A machine-learned model estimated all of the following values to approximate the stated functional; they are not calculations or measurements. Some random noise has been added.

This section concerns Ti at an interstitial site at the buried interface of Sb-covered Si(110) (remark: an idealized interface), whose bulk-to-interface segregation energy in surrogate r2SCAN is about -0.4 eV.
For the W(110)/Pd2Si(0001) (Fe2P structure) interface after the addition of 11.1 F atoms per square nanometre (remark: this method has passed no lab check, and failed one on pairs that react), the surrogate r2SCAN+rVV10 relaxed separation work is 0.8 J/m².
If you need the binding energy of the added interstitial for the defect in silicon made by adding a single Au interstitial to a dopant-vacancy complex of composition Sn4V (remark: all defects neutral), surrogate HSE06 gives 2.6 eV.
Next is Ba(110) deposited over 1.0e15 O atoms per square centimetre on MgSiN2(100) (β-NaFeO2 structure) (remark: this method failed its lab check), where surrogate r2SCAN+rVV10 puts the interfacial work of separation at 0.8 J/m2.
Note on an interstitial Au atom located at the Si(001)/amorphous Al2Mg2O5 boundary (remark: an idealized interface; a learned potential made the glass): dopant segregation energy (best interface site relative to the semiconductor interior, negative if the interface is preferred) with surrogate r2SCAN is -2.3 eV.
Estimated attachment energy (one extra neutral interstitial joining a neutral cluster, positive if bound) for the defect in silicon made by adding interstitial Ni to a single Sb2V defect (surrogate HSE06): 3.27 eV.
